Machine-learning estimates, not calculations

Compound & System & Method & Binding energy (positive if they attract) (Ag_Hf(-3) + As_O(+3) → Ag_Hf–As_O(0)) [eV] \\
\hline
ferroelectric orthorhombic HfO2 & Ag on Hf's site next to As on O's site & ML-predicted HSE06 & 3.23 \\